ML-r2SCAN+rVV10 gives amorphous indium-germanium-tellurium (12 at.% In, 40 at.% Ge and 48 at.% Te) (remark: a learned potential made the glass) a density of 5.64 g/cm^3.